Estimated by a model fitted to DFT

The O_i–O_i pair in diamond cubic elemental silicon was studied in ML-DFT-HSE06, where its binding energy (positive if they attract) (between neutral defects) equals 0.64 eV.

The Cr_i–v_O pair in monoclinic hafnium dioxide was studied in surrogate DFT-HSE06 (remark: shallow levels aren't counted), where its transition level above valence band (0/-1) equals 4.91 eV.

Al on Si's site next to Pt on C's site in 3C-SiC [F-43m] was studied in ML-DFT-HSE06 (remark: shallow levels aren't counted), where its transition level above valence band (0/-1) equals 1.93 eV.

The Sb_Al–S_O pair in α-aluminium oxide was studied in surrogate DFT-HSE06, where its binding energy (positive if they attract) (S_O(0) + Sb_Al(0) → S_O–Sb_Al(0)) equals 0.67 eV.

Within ML-predicted DFT-HSE06, the Si_Al–As_N pair in w-aluminium nitride is found to have a binding energy (positive if they attract) (between neutral defects) of 0.48 eV.

Al on Zr's site next to Si on Zr's site in monoclinic ZrO2 [P21/c] was studied in ML-estimated DFT-HSE06 (remark: shallow levels aren't counted), where its transition level below conduction band (0/-1) equals 4.2 eV.